Surrogate-model predictions

NbC(100)/Y6WO12(01-12) interface by estimated r2SCAN+rVV10 (remark: this method failed a lab check: work of separation) -> W_sep 1.2 J m⁻²
FeSn(20-21)/BaMg2P2(10-11) interface by estimated r2SCAN+rVV10 (remark: this method failed a lab check: work of separation) -> W_sep 0.8 J m⁻²
Cs2TeBr6(111)/Li2S(111) interface by estimated r2SCAN+rVV10 -> W_sep 0.3 J m⁻²
Im-3m V(110) on P4/mmm NbIr(100) by estimated r2SCAN+rVV10 -> W_sep 5.7 J m⁻²
F-43m ZrCoBi(110) on Fd-3m La2Zr2O7(110) by estimated r2SCAN+rVV10 -> W_sep 1.1 J m⁻²
HfGe2(010)/RbSmO2(0001) interface by estimated r2SCAN+rVV10 (remark: this method failed a lab check: work of separation) -> W_sep 0.5 J m⁻²
Ru2B3(10-12)/Ti2N(110) interface by estimated r2SCAN+rVV10 -> W_sep 5.3 J m⁻²
LiPb(10-11)/Sr3P2O8(01-12) interface by estimated r2SCAN+rVV10 (remark: this method failed a lab check: work of separation) -> W_sep 1 J m⁻²
HoTl(110)/Y2O3(110) interface by estimated r2SCAN+rVV10 (remark: this method failed a lab check: work of separation) -> W_sep 2 J m⁻²
Ge2As2Te5(0001)/BeS(111)A interface by estimated r2SCAN+rVV10 -> W_sep 0.3 J m⁻²
Zr(10-11)/ZrGe(110) interface by estimated r2SCAN+rVV10 -> W_sep 3 J m⁻²
Ru5Si3(110)/BeTe(110) interface by estimated r2SCAN+rVV10 (remark: this method failed a lab check: work of separation) -> W_sep 1.9 J m⁻²
RuAl(110) on Al-terminated Ti3AlC2(0001) (312 MAX type) by estimated r2SCAN+rVV10 (remark: this method has passed no lab check, and failed one on pairs that react) -> W_sep 4.1 J m⁻²
I4/mmm TiGa3(101) on C2/c PrNbO4(22-1) by estimated r2SCAN+rVV10 (remark: this method failed a lab check: work of separation) -> W_sep 1.3 J m⁻²
V2C(110)/NiMnSb(110) interface by estimated r2SCAN+rVV10 -> W_sep 3.6 J m⁻²
Ta4AlC3(0001)/MgBr2(0001) interface by estimated r2SCAN+rVV10 (remark: this method failed a lab check: work of separation) -> W_sep 0.2 J m⁻²
ZrRh3(110)/Au(100) interface by estimated r2SCAN+rVV10 -> W_sep 3.6 J m⁻²
PdCoO2(01-15)/Ta4N5(100) interface by estimated r2SCAN+rVV10 -> W_sep 3.1 J m⁻²
SrSn(010)/ZrH2(101) interface by estimated r2SCAN+rVV10 -> W_sep 0.8 J m⁻²
cubic NbN(100)/Ho2O2Se(01-11) interface by estimated r2SCAN+rVV10 (remark: this method failed a lab check: work of separation) -> W_sep 1.3 J m⁻²
Mo3Si(100)/ZrGeO4(001) interface by estimated r2SCAN+rVV10 (remark: this method failed a lab check: work of separation) -> W_sep 1.6 J m⁻²
MgPd(110)/Y2BiO2(103) interface by estimated r2SCAN+rVV10 -> W_sep 1.5 J m⁻²
R-3 Pd20Te7(11-20) on Fddd TiGe2(111) by estimated r2SCAN+rVV10 -> W_sep 2.3 J m⁻²
NdPt2(110)/BeF2(10-11) interface by estimated r2SCAN+rVV10 (remark: this method failed a lab check: work of separation) -> W_sep 1.1 J m⁻²